Machine-learning estimates, not calculations

Al on Y's site next to Ga on Y's site in cubic Y2O3 (Ia-3) was studied in ML-estimated HSE06, where its complex binding energy, Al_Y(-1) + Ga_Y(-2) → Al_Y–Ga_Y(-3) equals 0.15 eV.
Within ML-estimated HSE06, Sn substituting for In beside Mg replacing a Ga atom in CuAu-I ordered InGaAs2 (an ordered alloy) is found to have a neutral binding energy of 0.9 eV.
Within surrogate HSE06, arsenic substituting for germanium next to a zinc atom occupying a germanium site in germanium is found to have a neutral complex dissociation energy of 1.62 eV.
A nearest-neighbor pair of a Cu interstitial and a Cl atom at an interstitial site in α-Al2O3 was studied in ML-predicted HSE06, where its binding energy (attraction positive) for Cl_i(+1) + Cu_i(+1) → Cl_i–Cu_i(+2) equals 0.44 eV.
A nearest-neighbor pair of a Mn atom at an interstitial site and interstitial Mn in diamond was studied in ML-estimated HSE06, where its binding energy (positive if they attract) (Mn_i(0) + Mn_i(0) → Mn_i–Mn_i(0)) equals 2.92 eV.
Within surrogate HSE06, Cl replacing an O atom beside an As_Zr substitution in monoclinic ZrO2 (P21/c) is found to have a binding energy (positive if they attract) (As_Zr(-1) + Cl_O(+1) → As_Zr–Cl_O(0)) of 1 eV.
Within surrogate HSE06, a complex of Y substituting for Mg and Y at a Mg site in MgO (Fm-3m) is found to have a binding energy (positive if they attract) (between neutral defects) of 0.68 eV.
The W_Hf-V_O pair in polar orthorhombic HfO2 was studied in ML-predicted HSE06, where its binding energy (positive if they attract) (Fermi level at the conduction band's bottom) equals 0.52 eV.
A single Ti atom replacing W and one C atom in place of a host S atom side by side in 2H-WS2 (P63/mmc) was studied in ML-predicted HSE06, where its binding energy with the Fermi level at the valence band's top equals 0.3 eV.
The Mn_Si-O_i pair in 4H-SiC was studied in estimated HSE06, where its binding energy (attraction positive) for Mn_Si(-1) + O_i(0) → Mn_Si–O_i(-1) equals 0.9 eV.
A nearest-neighbor pair of a Cr interstitial and a vacant O site in wurtzite BeO was studied in estimated HSE06, where its fixed-charge binding energy for v_O(+1) + Cr_i(+1) → v_O–Cr_i(+2) equals 1.88 eV.
Ti on Zn's site next to interstitial Cl in wurtzite ZnO was studied in ML-predicted HSE06, where its binding energy (attraction positive) for Ti_Zn(+1) + Cl_i(+1) → Ti_Zn–Cl_i(+2) equals -0.37 eV.
Within ML-HSE06, substitutional zirconium on the gallium sublattice beside substitutional zirconium on the gallium sublattice in β-Ga2O3 is found to have a binding energy (positive if they attract) (Fermi level at the conduction band's bottom) of -0.31 eV.
Within estimated HSE06, Br in place of one N atom paired with Hf substituting for Al in wurtzite AlN is found to have a binding energy (positive if they attract) (Br_N(0) + Hf_Al(0) → Br_N–Hf_Al(0)) of 1.02 eV.
The Ti_Ga-Ni_i pair in zinc-blende GaAs (F-43m) was studied in surrogate HSE06, where its binding energy for E_F pinned at the conduction band's bottom equals 0.21 eV.
Within ML-predicted HSE06, Mn at an interstitial site and Sr substituting for Hf side by side in HfZrO4 (Pc) (an ordered alloy) is found to have a charge-conserving binding energy for Sr_Hf(-2) + Mn_i(+3) → Sr_Hf–Mn_i(+1) of 1.54 eV.